Approximate values from a learned model (not simulated directly)

Calculations on orthorhombic InVO3 in Pbcm, no. 57 with ML-r²SCAN+U yield a hole effective mass m_h* of 3.19 m_e.
With ML-r2SCAN meta-GGA, we obtain for cubic In31AlN32 in Pm-3m, no. 221 a B_0 of 183 GPa.